Neural-network predictions (not first-principles results)

[ML-r2SCAN+rVV10] Rh₂ZnSiS₆(110) slab (P4₂/nmc, no. 137): surface energy σ = 0.9 J/m²
[ML-r²SCAN] Na3RuH7 (P42/mnm), (100) surface: surface energy σ = 0.4 J/m²
[ML-r²SCAN] Nb₃Cr₂Sc₃Pb₄O₁₆(100) slab (P2₁, no. 4): surface energy σ = 0.9 J/m²
[ML-r2SCAN+U] SrNaF₃(101̄7) slab (R3c, no. 161): surface energy σ = 0.6 J/m²